Calculated results with some random noise added

approximate HSE06 gives C on O's site next to a vacancy of O in polar orthorhombic HfO2 a ε(+3/+2) above the valence band maximum of 2.45 eV.